ML estimates for known or invented materials

With ML-r2SCAN+rVV10, we obtain for bilayer YBr3 (remark: this method failed a lab check) an interfacial work of separation of 0.160 J/m2.